At the ML-r²SCAN+rVV10 level, Sc5PSe5 (space group #12) shows an energy width ΔE of the hyperbolic window of 0.00 eV.